Estimates for ideal, clean interfaces

Calculations on Ho (0001) on a LaNi2 (111) substrate with estimated r²SCAN+rVV10 yield a work of separation of 2.64 J/m².
Calculations on CrB (111) on a Ti9Se2 (010) substrate with estimated r²SCAN+rVV10 yield a work of separation of 3.02 J/m².
Calculations on P4/mmm CuAu(101) on P21/c Pt5Se4(001) with estimated r²SCAN+rVV10 yield a work of separation of 1.57 J/m².
With estimated r²SCAN+rVV10, we obtain for BaSrTi2O6 (110) [perovskite (100)] on a NdB3O6 (10-1) substrate a work of separation of 1.28 J/m².
Calculations on BaS3 (100) on a BPO4 (100) substrate with estimated r²SCAN+rVV10 yield a work of separation of 0.96 J/m².
With estimated r²SCAN+rVV10, we obtain for Ta (110) on a V3Si (100) substrate a work of separation of 4.61 J/m².
With estimated r²SCAN+rVV10, we obtain for AuZn (110) on a Li2AgSb (110) substrate (remark: this method failed a lab check: work of separation) a work of separation of 1.69 J/m².
With estimated r²SCAN+rVV10, we obtain for MnAs (10-10) on an AlGaN2 (100) [wurtzite (11-20)] substrate (remark: this method failed a lab check: work of separation) a work of separation of 1.08 J/m².
Calculations on body-centered cubic W (110) on a KBr (100) substrate with estimated r²SCAN+rVV10 (remark: this method failed a lab check: work of separation) yield a work of separation of 0.36 J/m².
With estimated r²SCAN+rVV10, we obtain for VB (010) on a VB2 (10-12) substrate a work of separation of 6.22 J/m².
With estimated r²SCAN+rVV10, we obtain for NbB (111) on an YZn (110) substrate a work of separation of 3.09 J/m².
Calculations on Fd-3m Ge(100) on R-3m TlSbTe2(10-14) with estimated r²SCAN+rVV10 yield a work of separation of 0.92 J/m².
Calculations on B13C2 (01-12) on a Pd (111) substrate with estimated r²SCAN+rVV10 yield a work of separation of 4.24 J/m².
With estimated r²SCAN+rVV10, we obtain for Al (100) on a CuAl2 (101) substrate a work of separation of 2.03 J/m².
Calculations on Sb2Te (0001) on a tetragonal MoO2 (100) substrate with estimated r²SCAN+rVV10 yield a work of separation of 0.31 J/m².
With estimated r²SCAN+rVV10, we obtain for LiZn (100) on a Zn2SnO4 (001) [spinel (100)] substrate (remark: this method failed a lab check: work of separation) a work of separation of 2.01 J/m².
Calculations on YAg (100) on a Ti3InN (111) substrate with estimated r²SCAN+rVV10 yield a work of separation of 2.9 J/m².
With estimated r²SCAN+rVV10, we obtain for Ti3AlN (110) on a P2O5 (100) substrate (remark: this method failed a lab check: work of separation) a work of separation of 3.44 J/m².
Calculations on F-43m BP(111)B on Fm-3m Rb2S(111) with estimated r²SCAN+rVV10 yield a work of separation of 0.56 J/m².
With estimated r²SCAN+rVV10, we obtain for Ba2Nb5O9 (001) on a CsPbF3 (100) substrate (remark: this method failed a lab check: work of separation) a work of separation of 1.19 J/m².
With estimated r²SCAN+rVV10, we obtain for Os (0001) on rhombohedral MoB2-structured MoB2 (01−12) (remark: this method has passed no lab check, and failed one on pairs that react) a work of separation of 4.07 J/m².
With estimated r²SCAN+rVV10, we obtain for ZrPtGe (100) on a ZrMo2 (100) substrate a work of separation of 4.05 J/m².
With estimated r²SCAN+rVV10, we obtain for Ru(0001) on TiO2(101) (anatase structure) (remark: this method failed a lab check: a work of adhesion's change between two substrates) a work of separation of 1.35 J/m².
With estimated r²SCAN+rVV10, we obtain for Ge (100) on a ZnSe2 (100) substrate a work of separation of 1.08 J/m².